Machine-learning estimates, not calculations

Q: What does ML-estimated r2SCAN+rVV10 give for a rhombohedral Bi₄Se₃ (0001)/bcc V (100) stack?
A: The W_sep is 2.8 J/m2.

Task: estimate the ML-estimated r2SCAN+rVV10 result for the Sc (0001)–LiGaO₂ (100) (β-NaFeO2 structure) interface (remark: this method failed a lab check: a work of adhesion's change between two substrates).
Answer: W_sep 3 J/m2

Q: What does ML-estimated r2SCAN+rVV10 give for a cubic LaSn₃ (110)/rock-salt CdO (100) stack (remark: this method failed a lab check: work of separation)?
A: The W_sep is 1.4 J/m2.

Q: What does ML-estimated r2SCAN+rVV10 give for a cubic PdCu₃ (111)/bcc Mo (110) stack?
A: The W_sep is 4.1 J/m2.

Q: What does ML-estimated r2SCAN+rVV10 give for the Ba (110)–MoSi-ended Mo₃Si (001) (A15 structure) interface (remark: this method has passed no lab check, and failed one on pairs that react)?
A: The W_sep is 2 J/m2.

Task: estimate the ML-estimated r2SCAN+rVV10 result for a trigonal TiSe₂ (0001)/cubic CdS (110) stack (remark: this method failed a lab check: work of separation).
Answer: W_sep 0.3 J/m2

Task: estimate the ML-estimated r2SCAN+rVV10 result for a tetragonal SrWO₄ (101)/trigonal SrMg₂As₂ (101̄1) stack.
Answer: W_sep 0.6 J/m2

Q: What does ML-estimated r2SCAN+rVV10 give for the Sr (001)–WSi-ended W₅Si₃ (110) (W5Si3 structure) interface (remark: this method has passed no lab check, and failed one on pairs that react)?
A: The W_sep is 1.9 J/m2.

Q: What does ML-estimated r2SCAN+rVV10 give for a C15 NdPt₂ (110)/δ-NbN (100) stack?
A: The W_sep is 2.2 J/m2.

Q: What does ML-estimated r2SCAN+rVV10 give for a bcc V (110)/anti-ThCr2Si2-type Gd₂BiO₂ (001) stack?
A: The W_sep is 3 J/m2.

Q: What does ML-estimated r2SCAN+rVV10 give for an α2-Ti₃Al (202̄1)/cubic CuI (110) stack (remark: this method failed a lab check: work of separation)?
A: The W_sep is 1.7 J/m2.

Task: estimate the ML-estimated r2SCAN+rVV10 result for a hexagonal C (0001)/trigonal MgO₂H₂ (0001) stack (remark: this method failed a lab check: work of separation).
Answer: W_sep 0.3 J/m2

Task: estimate the ML-estimated r2SCAN+rVV10 result for the Al (111)–B-ended ScB₂ (0001) (aluminium diboride structure) interface (remark: this method has passed no lab check, and failed one on pairs that react).
Answer: W_sep 3.7 J/m2

Q: What does ML-estimated r2SCAN+rVV10 give for a D03 Fe₃Al (111)/rhombohedral Ni₃Se₂ (101̄1) stack?
A: The W_sep is 2.2 J/m2.

Task: estimate the ML-estimated r2SCAN+rVV10 result for a bcc Mo (111)/bcc Cr (100) stack.
Answer: W_sep 4 J/m2

Task: estimate the ML-estimated r2SCAN+rVV10 result for a cubic CoSi₂ (111)/orthorhombic Cr₃C₂ (001) stack.
Answer: W_sep 3.9 J/m2

Task: estimate the ML-estimated r2SCAN+rVV10 result for a C15 ZrW₂ (100)/cubic Cu₃Au (100) stack.
Answer: W_sep 4.5 J/m2

Q: What does ML-estimated r2SCAN+rVV10 give for an orthorhombic AuSn₄ (001)/rock-salt LaBi (100) stack?
A: The W_sep is 0.9 J/m2.

Task: estimate the ML-estimated r2SCAN+rVV10 result for an A15 Nb₃Te (100)/fcc Pd (100) stack.
Answer: W_sep 4.4 J/m2

Q: What does ML-estimated r2SCAN+rVV10 give for the TiN (001)–CdF₂ (111) (fluorite structure) interface (remark: this method failed a lab check: a work of adhesion's change between two substrates)?
A: The W_sep is 1.1 J/m2.

Q: What does ML-estimated r2SCAN+rVV10 give for Pa-3 PtP2(110) on Fm-3m NaI(110)?
A: The W_sep is 0.4 J/m2.

Q: What does ML-estimated r2SCAN+rVV10 give for the TiN (001)–YOF (0001) (rhombohedral oxyfluoride structure) interface (remark: this method failed a lab check: a work of adhesion's change between two substrates)?
A: The W_sep is 0.6 J/m2.

Task: estimate the ML-estimated r2SCAN+rVV10 result for Imm2 Cu2GeTe3(010) on R-3m Bi4Se3(0001).
Answer: W_sep 0.3 J/m2

Task: estimate the ML-estimated r2SCAN+rVV10 result for a triclinic Ca₂V₂O₇ (001)/trigonal SrGeTeO₆ (0001) stack.
Answer: W_sep 0.7 J/m2